Estimates, from a fitted model

# ML-estimated θ_D [K]; ML-estimated melting point [K]; ML-estimated room-temperature thermal conductivity [W m⁻¹ K⁻¹]
AlBi3S is 128 680 1.4
cubic Li8Al15.13Si27Ge3.87 [Pm-3n, #223] is 484 1000 5.9
Sr2CuTe0.85W0.15O6 is 394 1700 2.6
TbBaCu2AsP2 is 294 1500 6.1
Mn2.99Y0.01Sb1.05Bi0.95 is 198 1100 2.5
BeSnAs2 is 347 1200 11
GeTeBr is 151 620 1.2
cubic Ba0.05K0.95SbO3 [Pm-3m, #221] is 526 1600 6.9
TaNbB is 494 2800 53
CeCrSb2 is 243 1600 2.7
YNi2C2 is 456 1800 23
Re0.92W0.08O2 is 489 1900 10
CdRh3Si is 327 1600 22
Mn2TmSiC is 421 1800 7.8
Ga5Sb3Se3 is 244 1100 3.8
NdTeTi3 is 244 1700 3.8
Na4Er2Te2Cr2C7 is 263 1300 3.8
ZrNiP is 448 2000 11
BaBi7Mg5Nb3O24 is 338 1400 1.1
SrAl0.53Ga0.47Ge is 281 1300 12
Eu2ScTaAl2 is 240 1400 5.1
DyMn6Sn4Ge2 is 331 1300 6.6
TiCrF6 is 381 1200 2.9
MoCoP is 502 1800 9
LaNdRh is 157 1200 5.3
Pb3Sn2Te6 [P-31c] is 154 900 0.65
TlRb2 is 87.0 560 4.2
Tb0.06Lu0.94Ni4P2 is 414 1700 12
Cu12Ga4O13 is 314 1300 2.8
MnRhSi3 is 495 1400 11
Al6Hg6N is 168 670 11
Na3V2H3O12 is 355 570 1.7